Task: estimate the ML-r2SCAN with HSE06 band edges result for Au2Bi on Si(111), with segregated H (remark: this method failed a lab check).
Answer: n-SBH 0.68 eV

Q: What does ML-r2SCAN with HSE06 band edges give for MoB on ZnO(000-1) (remark: this method failed a lab check)?
A: The n-SBH is -0.18 eV.